# Properties predicted by machine learning for possibly hypothetical materials (not first-principles results)

bilayer TaMnTe3 was studied in ML-r²SCAN+rVV10 (remark: this method failed a lab check), where its work of separation equals 0.327 J/m².
Within ML-r²SCAN with HSE06 band edges, neptunium on the rubidium site in K5RbNpMnAlO10 (space group P312) (remark: further charges may be stable) is found to have a transition level above valence band (0/-1) of 3.01 eV.
Within ML-PBEsol, the Hf2Si (321) surface (space group I4/mcm) is found to have a work function of 3.86 eV.
Within ML-r2SCAN, the amorphous Al2O3/Tc3Ti interface, with 7 O/nm² at the interface (remark: a learned potential made the glass) is found to have a unrelaxed work of separation of 2.53 J/m².